Surrogate-model predictions

3C-silicon carbide, Co hopping between interstitial positions, q=0 by ML-estimated r²SCAN => migration barrier 1.84 eV